Machine-learning estimates, not calculations

cubic La(100) deposited on AgYTe₂(001); estimated r²SCAN+rVV10 (remark: this method failed a lab check: work of separation); ideal work of separation: 1.3 J/m2
KPrTe₂(101̄4) deposited on TeO₂(101); estimated r²SCAN+rVV10; ideal work of separation: 0.8 J/m2
Co₂MnSn(100) deposited on SrHfO₃(101); estimated r²SCAN+rVV10 (remark: this method failed a lab check: work of separation); ideal work of separation: 2.3 J/m2
RbLuO₂(101̄4) deposited on CaTiO₃(100); estimated r²SCAN+rVV10; ideal work of separation: 0.9 J/m2
Os(0001) deposited on BaCu₂O₂(001); estimated r²SCAN+rVV10 (remark: this method failed a lab check: work of separation); ideal work of separation: 1.6 J/m2
AlInAs₂(112) [zincblende (110)] deposited on RuAs₂(010); estimated r²SCAN+rVV10; ideal work of separation: 0.9 J/m2
CoGe(110) deposited on Ni₃Si(110); estimated r²SCAN+rVV10; ideal work of separation: 3.8 J/m2
α-W(110) deposited on cubic CdSe(110); estimated r²SCAN+rVV10 (remark: this method failed a lab check: work of separation); ideal work of separation: 1.9 J/m2
P63/mmc TiSe(10-10) on Fd-3m LaRh2(100); estimated r²SCAN+rVV10; ideal work of separation: 2.2 J/m2
P-3m1 Ta2C(0001) on R32 Ni3Se2(10-11); estimated r²SCAN+rVV10; ideal work of separation: 3.3 J/m2
Fe₃Al(100) deposited on Pt₂B(101̄0); estimated r²SCAN+rVV10; ideal work of separation: 4.4 J/m2
V₃B₂(110) deposited on Ba₃Nb₂O₈(011̄2); estimated r²SCAN+rVV10 (remark: this method failed a lab check: work of separation); ideal work of separation: 2 J/m2
BeS(110) deposited on AlInAs₂(100) [zincblende (110)]; estimated r²SCAN+rVV10; ideal work of separation: 0.2 J/m2
Ba₂CaWO₆(101) deposited on CuInSe₂(103); estimated r²SCAN+rVV10; ideal work of separation: 1.1 J/m2
P4/mbm V3B2(100) on Fm-3m Au(110); estimated r²SCAN+rVV10; ideal work of separation: 3.7 J/m2
TiAl(101) deposited on AgLaOS(001); estimated r²SCAN+rVV10 (remark: this method failed a lab check: work of separation); ideal work of separation: 1.9 J/m2